Machine-learning estimates, not calculations

We ran ML-r2SCAN+rVV10 on Pm-3m Ca<sub>3</sub>BiN(110) grown on Cmc2<sub>1</sub> Si<sub>2</sub>N<sub>2</sub>O(110) and found that its ideal work of separation is 1.8 J/m^2.
We ran ML-r2SCAN+rVV10 on P-3m1 Zr<sub>5</sub>Te<sub>6</sub>(10-11) grown on Pm-3m SrZrO<sub>3</sub>(110) (remark: this method failed a lab check: work of separation) and found that its ideal work of separation is 0.99 J/m^2.
When I-43m Pd16S7(110) on F-43m BP(110) is calculated with ML-r2SCAN+rVV10 (remark: this method failed a lab check: work of separation), the ideal work of separation is 2.65 J/m^2.
We ran ML-r2SCAN+rVV10 on P6<sub>3</sub>/mmc CrSb(0001) grown on Pm-3m Ni<sub>3</sub>Ge(111) and found that its ideal work of separation is 2.42 J/m^2.
When P2<sub>1</sub>/m HfS<sub>3</sub>(001) grown on C2/c GdNbO<sub>4</sub>(010) is calculated with ML-r2SCAN+rVV10, the ideal work of separation is 0.25 J/m^2.
We ran ML-r2SCAN+rVV10 on Pm-3n W(100) grown on Fd-3m Ca<sub>2</sub>Ta<sub>2</sub>O<sub>7</sub>(100) (remark: this method failed a lab check: work of separation) and found that its ideal work of separation is 2.3 J/m^2.
We ran ML-r2SCAN+rVV10 on P63/mcm Ti5Si3(10-10) on Fm-3m Cu(111) and found that its ideal work of separation is 3.6 J/m^2.
We ran ML-r2SCAN+rVV10 on Pm-3m YbHg(100) grown on Ia-3 Ho<sub>2</sub>O<sub>3</sub>(110) (remark: this method failed a lab check: work of separation) and found that its ideal work of separation is 1.86 J/m^2.
We ran ML-r2SCAN+rVV10 on P63/mmc PtSb(10-10) on P4/mbm Ta3B2(111) and found that its ideal work of separation is 3.05 J/m^2.
We ran ML-r2SCAN+rVV10 on P4/nmm AgLaOS(102) grown on F-43m GaP(100) and found that its ideal work of separation is 1 J/m^2.
When Im-3m Nb(100) grown on P4/mcc TaTe<sub>4</sub>(100) is calculated with ML-r2SCAN+rVV10, the ideal work of separation is 2.76 J/m^2.
When Y(0001) on YVO4(100) (zircon structure) is calculated with ML-r2SCAN+rVV10 (remark: this method failed a lab check: a work of adhesion's change between two substrates), the ideal work of separation is 2.29 J/m^2.
We ran ML-r2SCAN+rVV10 on Pm-3m YPd<sub>3</sub>(110) grown on Pm-3m LaCd(110) and found that its ideal work of separation is 3.64 J/m^2.
When Fd-3m C(110) grown on P6<sub>3</sub>mc CdSe(11-20) is calculated with ML-r2SCAN+rVV10, the ideal work of separation is 1.23 J/m^2.
When Fm-3m Ag(100) grown on Fm-3m Cs<sub>2</sub>PbCl<sub>6</sub>(100) is calculated with ML-r2SCAN+rVV10 (remark: this method failed a lab check: work of separation), the ideal work of separation is 0.32 J/m^2.
When Pbcn FeAl<sub>3</sub>Si<sub>2</sub>(001) grown on I-42d CdSnAs<sub>2</sub>(100) is calculated with ML-r2SCAN+rVV10 (remark: this method failed a lab check: work of separation), the ideal work of separation is 1.7 J/m^2.